Estimates for ideal, clean interfaces

compound  functional  work of separation per unit area [J/m^2]
tetragonal CuAl2 (110)/TaN (10-11) [P-6m2] interface  ML-predicted r2SCAN+rVV10  3.3